# Estimates from a network trained on simulations for real and hypothetical materials (not simulated directly)

trigonal Be3MgSnS5 in P3m1 / ML-r2SCAN / bulk modulus: 73 GPa